compound  space group  method  E_form [eV atom⁻¹]
La₄SbO₄Cl  Cmmm, #65  ML-r2SCAN  -3.23
ScTa₄Bi₂TeO₇  Fm-3m, #225  ML-r2SCAN  -2.17
Y₃Ni₂AuZn₃  P-62m, #189  ML-r2SCAN  -0.51
ZrTa₂O₇  P2₁/c, #14  ML-r2SCAN+rVV10  -3.35